ML estimates for materials that may not exist:

When TiPoRuPt in #47 is calculated with ML-DFT (r2SCAN), the current spin polarization is 12 %.

When TiZnSn12Ir4Au in #99 is calculated with ML-DFT (r2SCAN), the current spin polarization is 6 %.

We ran ML-DFT (r2SCAN) on Nb4Mn3Fe in #47 and found that its current spin polarization is 0 %.

When NbCoNiGa in F-43m is calculated with ML-DFT (r2SCAN), the current spin polarization is 36 %.

We ran ML-DFT (r2SCAN) on LaCo2Zn in #51 and found that its current spin polarization is 49 %.

When V4Ge2N in #55 is calculated with ML-DFT (r2SCAN), the current spin polarization is -6 %.

We ran ML-DFT (r2SCAN) on τ-Zr2Co21B6 and found that its current spin polarization is 60 %.

When Ba9ZrFe4Hg15Pt in #8 is calculated with ML-DFT (r2SCAN), the current spin polarization is 13 %.

We ran ML-r²SCAN+rVV10 on La2Th6NiPd3 in P4/nmm and found that its current spin polarization is 1 %.

We ran ML-DFT (r2SCAN) on MnCo5Ni6 in Cmmm and found that its current spin polarization is 66 %.

When Sr2LaNiO6 in #225 is calculated with ML-DFT (r2SCAN), the current spin polarization is 81 %.

We ran ML-DFT (r2SCAN) on Mg4Al2Ni21B18Mo2 in #129 and found that its current spin polarization is 6 %.

When LaNiRhPGa in #129 is calculated with ML-DFT (r2SCAN), the current spin polarization is 10 %.

When Co4NiRh in #174 is calculated with ML-DFT (r2SCAN), the current spin polarization is 55 %.

We ran ML-DFT (r2SCAN) on TiZn3CoPdRh in #216 and found that its current spin polarization is 17 %.

When LaHf6Mn6Ga2Sn4Ir3 in P4mm is calculated with ML-DFT (r2SCAN), the current spin polarization is 13 %.